ML-r²SCAN+rVV10 gives amorphous S7Sb31Se62 (remark: a learned potential made the glass) a Young's modulus (Y) of 19.4 GPa.
ML-r²SCAN predicts that trigonal Ni3Ba4O9 (P321) (remark: without LO-TO splitting) has a maximum zone-center phonon frequency (no LO-TO splitting) of 649 cm⁻¹.
ML-r²SCAN+rVV10 gives orthorhombic Sn4AuK3 (Pmmn) a predicted energy band gap of 0.61 eV.
ML-r²SCAN+rVV10 gives amorphous SiBOxNy (Si:B = 89:11, O:N = 65:35) (remark: a learned potential made the glass) an energy of formation of -2.16 eV atom⁻¹.
ML-r²SCAN predicts that an amorphous SiO2/HfO2 gate stack with 75% Lu–25% Ce oxide dipole layer (remark: a learned potential made the glass; this method failed a lab check; the HfO2 is largely crystalline) has a threshold voltage shift of -0.321 V.
ML-r²SCAN+rVV10 predicts that triclinic In10Ca5Rb6Cs6As16(001) surface (P-1) has an ionization potential (IP) of 1.94 eV.
an ML model of a learned potential predicts that amorphous Si0.47La0.21Al0.18Mg0.14O1.665 has a specific mass of 3.46 g/cm3.
an ML model of the study of a defect (r²SCAN+rVV10, against HSE06's band edges, with one trapped carrier's self-interaction removed) gives interstitial Rb in LiMg2GaTe4 (I-42m) (remark: further charges may be stable) a formation energy of the defect with the Fermi level at mid-gap, under growth conditions that favour it of 1.99 eV.
ML-r²SCAN+rVV10 gives tetragonal ordered Tl5Se2I0.4Br0.6 (P4/ncc) an electron band mass of 0.277 m₀.
ML-r²SCAN with hybrid band edges gives amorphous Sc1S1.29N0.14 on GaN (remark: a learned potential made the glass; this method failed a lab check) a CBO (insulator minus the semiconductor) of 0.93 eV.
ML-r²SCAN predicts that tetragonal Al9MgCa2 (P4/mmm) has a predicted energy band gap of 0.00 eV.
ML-r²SCAN+rVV10 with HSE06 band edges gives the zinc-blende BeTe(110)/tetragonal Ba2ZnN2(101) interface, lattice match 3 a valence band lineup (film measured from the substrate) of -1.54 eV.
an ML model of a dielectric-dependent hybrid + spin-orbit coupling predicts that the β-Al0.25In0.25Ga1.5O3–β-(In0.125Ga0.875)2O3 heterointerface on β-Al0.5Ga1.5O3(010) (remark: this method failed a lab check) has a valence band lineup (first layer measured from the second layer) of 0.05 eV.
ML-r²SCAN+rVV10 predicts that the (101) surface of Zn2Sn (Pnma) has an E_vac − EF of 4.30 eV.
ML-r²SCAN+rVV10 gives the (110) surface of NaGe3P3 (Pmc21) (from the bulk band edges) an ionization potential (IP) of 4.90 eV.
ML-r²SCAN gives orthorhombic In3Rh4La2(111) surface (Cmce) an E_vac − EF of 3.33 eV.
ML-r²SCAN gives tetragonal Al8CoTa2(001) surface (P4/mmm) an E_vac − EF of 4.18 eV.
ML-r²SCAN+rVV10 with HSE06 band edges gives the NbC(100)/single-layer Bi2Te3 junction (remark: this method failed a lab check) a φBn of -0.86 eV.
ML-HSE06 + spin-orbit coupling gives the GaAsSb (Sb fraction 0.75)–AlGaSb (Al fraction 0.9375) heterointerface on In0.125Al0.875Sb(001) (remark: this method failed a lab check) a valence band lineup (first layer measured from the second layer) of 0.46 eV.
ML-HSE06 + spin-orbit coupling predicts that the AlPSb (Sb fraction 0.625)–InGaSb (In fraction 0.1875) heterointerface on InP(110) (remark: this method failed a lab check) has a conduction band lineup (second layer measured from the first layer) of -0.10 eV.
ML-r²SCAN predicts that Ca2Si2AsP3 (C2) has a high-frequency dielectric constant of 8.6.
ML-r²SCAN+rVV10 predicts that the trigonal HfS2(0001)/rhombohedral Ba3Nb2O8(0001) interface (remark: this method failed a lab check) has a work of interfacial separation of 0.28 J/m².
ML-r²SCAN predicts that a ZrMo2 contact to Ga2AsP(001) has an interfacial energy γ of -0.07 J/m².
ML-r²SCAN gives ScCr3In2N2 (P3m1) a plasma frequency of 1.97 eV.
ML-r²SCAN predicts that Ni2Pd5Co4Au (C2/m) has a predicted energy band gap of 0.00 eV.
ML-r²SCAN+rVV10 predicts that monoclinic HfLaSbO5 (P2) has a hole mass of 2.32 m₀.
ML-r²SCAN gives a neutral vacant Co site in cubic SnBiCo2 (Fm-3m) (Co-rich) an E_f of -0.76 eV.
ML-r²SCAN predicts that triclinic Ir11MoN4 (P1) has a predicted energy band gap of 0.00 eV.
ML-r²SCAN gives hexagonal Sn3InPdIrLa3 (P-6) a formation energy per atom of -0.90 eV atom⁻¹.
ML-r²SCAN, quasi-harmonic to first order predicts that Re4Ge3 (I-43d) has a r2SCAN-calculated average linear thermal expansivity at room temperature of 7.8 10⁻⁶/K.
ML-r²SCAN predicts that amorphous Ni66Si24Ti10 (remark: a learned potential made the glass; the modulus is about 15% above a fully relaxed glass's) has a Young's modulus (Y) of 139 GPa.
ML-r²SCAN predicts that orthorhombic MoSrO3(010) surface (Pnma) has a surface energy γ of 1.32 J/m².